Estimated by a model fitted to DFT

formula	method	remark	work of separation W_sep [J m⁻²]
film of YH2 (110) (Fm-3m) on HfB2 (10-11) (P6/mmm)	ML-predicted r²SCAN+rVV10	-	2.01
Fm-3m La(100) on P42/nmc HfO2(101)	ML-predicted r²SCAN+rVV10	this method failed a lab check: work of separation	1.62
Sb (0001) bonded to WB (110) (α-MoB structure)	ML-predicted r²SCAN+rVV10	this method has passed no lab check, and failed one on pairs that react	1.04
Li(110) on W2C(101) (ζ-Fe2N structure)	ML-predicted r²SCAN+rVV10	this method has passed no lab check, and failed one on pairs that react	2.58
film of TaN (10-11) (P-62m) on Cs2SnCl6 (100) (Fm-3m)	ML-predicted r²SCAN+rVV10	this method failed a lab check: work of separation	0.43
film of MnPt (110) (P4/mmm) on MgF2 (110) (P4_2/mnm)	ML-predicted r²SCAN+rVV10	this method failed a lab check: work of separation	0.71
film of TiSi2 (001) (Fddd) on SbI3 (0001) (R-3)	ML-predicted r²SCAN+rVV10	this method failed a lab check: work of separation	0.7
film of LaCuO3 (10-14) (R-3c) on SiS2 (110) (Ibam)	ML-predicted r²SCAN+rVV10	this method failed a lab check: work of separation	0.24
Cmcm CsCuO(110) on R-3 CaPdF6(01-12)	ML-predicted r²SCAN+rVV10	-	1.15
TiN (001) bonded to MoSi2 (101) (molybdenum disilicide structure)	ML-predicted r²SCAN+rVV10	this method has passed no lab check, and failed one on pairs that react	1.89
film of AgLaOS (001) (P4/nmm) on Li2O (111) (Fm-3m)	ML-predicted r²SCAN+rVV10	-	0.78
film of Ti3InN (110) (Pm-3m) on CoSi2 (110) (Fm-3m)	ML-predicted r²SCAN+rVV10	-	4.07
film of NiGe (011) (Pnma) on Hf2Si (101) (I4/mcm)	ML-predicted r²SCAN+rVV10	-	3.12
P4/mbm Hf3Si2(100) on P4/mbm YB4(001)	ML-predicted r²SCAN+rVV10	-	4.7
Cmmm Nb5B6(010) on Pm-3m LaMg(110)	ML-predicted r²SCAN+rVV10	-	3.19
I41md TaAs(001) on R-3m LaCuO2(11-20)	ML-predicted r²SCAN+rVV10	this method failed a lab check: work of separation	1.65